Compound  Symmetry  Method  C_abs/V of a small sphere in water (700–1350 nm) [μm²/μm³]
SrY5  Amm2, orthorhombic  ML-r2SCAN  6.16